Estimates, from a fitted model

For each compound: ML-estimated band-gap energy [eV]; ML-estimated highest Γ-point phonon frequency [cm⁻¹]; ML-estimated formation enthalpy [eV/atom]; ML-estimated shear modulus [GPa]; ML-estimated linear thermal expansion coefficient [ppm/°C]
Br1 S3 Tb1 Ti1: 1.28 407 -1.85 19.9 15.1
cesium samarium silver sulfide (CsSm2Ag3S5) [Cmcm, #63]: 2.28 309 -1.36 23.4 15.3
Al2 Cd4 Ge2 S7: 2.46 439 -0.82 21.2 8.0
neodymium indium telluride (NdIn3Te6): 0.65 181 -0.74 16.8 14.9
In0.81Ga0.19As: 0.52 241 -0.30 31.1 5.6
BaAg2Ge0.6Sn0.4Te4: 0.87 221 -0.61 12.9 17.5
gallium indium nitride (Ga0.92In0.08N) [P6_3mc, #186]: 2.99 720 -0.66 106 4.2
Sb2O2S: 2.45 580 -1.07 21.9 14.5
CaY2Te4: 1.57 196 -1.68 19.9 11.9
sodium iron lutetium oxide (NaFe2LuO5): 1.79 686 -2.36 64 11.8
strontium zinc selenide (Sr0.81Zn0.19Se): 2.98 195 -1.99 26.0 15.8
vanadium gallium oxide (V0.02Ga1.98O3): 4.78 771 -2.26 81 6.1
V3Fe2BO12: 2.17 1133 -2.20 39.5 5.7
Fe2GeMg0.69S4Zn0.31: 1.08 390 -0.72 34.9 12.9
bismuth aluminum oxide (Bi3AlO6): 3.05 771 -1.75 39.9 10.3
Mn3Cu0.35Rb0.65As0.91 [Pm-3m]: 1.11 304 -0.28 32.0 21.5